Read every value below as a machine-learned estimate of what the stated method would give, not as a calculation or measurement. Some random noise has been added.

The predicted binding energy (cost of moving the two defects far apart, all species neutral) for SiGe (F-43m) containing an interstitial Na atom and a single Mn atom replacing Ge as nearest neighbours, using surrogate HSE06, is about 1.58 eV.
We consider Al occupying one Si site at the junction of Hf2Ga and SiGe(001) (remark: an idealized interface), for which the surrogate r2SCAN interfacial dopant segregation energy is -0.4 eV.
With the surrogate r2SCAN functional, the dopant segregation energy (positive if the dopant prefers the semiconductor interior to every interface site) for Al at an interstitial site at the plane of contact between RhO2 and Si(110) (remark: an idealized interface) works out to -6.0 eV.
Result for Ag(001) deposited over O at a coverage of 0.42 ML on BaF2(111) (fluorite structure) (remark: not checked against measurements), surrogate r2SCAN level, impurity-modified work of separation: about 0.4 J/m2.
The table lists the surrogate HSE06 complex binding energy (sum of the two neutral formation energies minus that of the neutral pair) for a pair of adjacent defects in InP (F-43m) comprising a single Pd atom replacing In and the Cd-on-In substitution as about 0.38 eV.
The surrogate HSE06 functional places the neutral-state binding energy for the Ta interstitial as a nearest neighbour of Nb at an interstitial site in Ge (Fd-3m) at 1.8 eV.
Going by surrogate r2SCAN+rVV10, the film-substrate work of separation (including relaxation, with the impurity remaining on the surface where it is more stable) for a layer of Cd(0001) on a substrate of TiO2-ended cubic perovskite-type BaTiO3(001) with S at an areal density of 7.4 nm^-2 sandwiched between them (remark: this method failed a lab check: a work of adhesion's change between two substrates) should be 1.05 J/m2.
The table lists the surrogate r2SCAN work of separation after relaxation for the interface between CuAu(101) and V2C(110) (ζ-Fe2N structure) containing 11.7 atoms of B per square nanometre (remark: not checked against measurements) as 2.21 J/m².
For the Cl_i defect where ScGe meets Si(001) (remark: an idealized interface), we find the surrogate r2SCAN dopant segregation energy to be -4.23 eV.
